Machine-learning estimates, not calculations

TbAs(100) (Fm-3m)/ZrO2(001) (P42/nmc) / surrogate r²SCAN+rVV10 (remark: this method failed a lab check: work of separation) / work of separation: 0.84 J/m²
Cu(110) (Fm-3m)/MgPd(100) (Pm-3m) / surrogate r²SCAN+rVV10 / work of separation: 3.03 J/m²
CdTe(100) (F-43m)/MgBr2(0001) (P-3m1) / surrogate r²SCAN+rVV10 / work of separation: 0.18 J/m²
Ti5Si4(100) (P41212)/Pt2Ge3(100) (Pnma) / surrogate r²SCAN+rVV10 / work of separation: 3.53 J/m²
CsPbBr3(010) (Pnma)/AlGaAs2(100) (P-4m2) [zincblende (110)] / surrogate r²SCAN+rVV10 / work of separation: 0.63 J/m²
Cmcm HfSi2(021) on Fm-3m GeTe(111) / surrogate r²SCAN+rVV10 (remark: this method failed a lab check: work of separation) / work of separation: 0.87 J/m²
TaAs(103) (I41md)/YSF(10-10) (P63/mmc) / surrogate r²SCAN+rVV10 (remark: this method failed a lab check: work of separation) / work of separation: 0.44 J/m²
P63/mmc Tl(0001) on Fm-3m TaN(100) / surrogate r²SCAN+rVV10 / work of separation: 1.12 J/m²
Ce(111) on top of VSi-terminated V3Si(001) (A15 structure) / surrogate r²SCAN+rVV10 (remark: this method has passed no lab check, and failed one on pairs that react) / work of separation: 3.2 J/m²
Ag2SiS3(001) (P21/c)/Ca2Si(100) (Pnma) / surrogate r²SCAN+rVV10 / work of separation: 1.66 J/m²
Pd3S(110) (Cmcm)/AgGaSe2(101) (I-42d) / surrogate r²SCAN+rVV10 (remark: this method failed a lab check: work of separation) / work of separation: 1.53 J/m²
In(101) (I4/mmm)/MgNb2O6(100) (Pbcn) / surrogate r²SCAN+rVV10 (remark: this method failed a lab check: work of separation) / work of separation: 0.85 J/m²
Fm-3m NbC(100) on P-3m1 SnS2(0001) / surrogate r²SCAN+rVV10 (remark: this method failed a lab check: work of separation) / work of separation: 0.89 J/m²
TiSi2(001) (Cmcm)/SrMoO4(101) (I41/a) / surrogate r²SCAN+rVV10 (remark: this method failed a lab check: work of separation) / work of separation: 0.69 J/m²
Cd(0001) on top of Y-terminated YB2(0001) (aluminium diboride structure) / surrogate r²SCAN+rVV10 (remark: this method has passed no lab check, and failed one on pairs that react) / work of separation: 1.74 J/m²
Ir(110) (Fm-3m)/YSi2(10-11) (P6/mmm) / surrogate r²SCAN+rVV10 / work of separation: 4.83 J/m²